1. K3InSb2 in P2_1/c, no. 14: ML-r2SCAN+rVV10 estimated bandgap energy 0.97 eV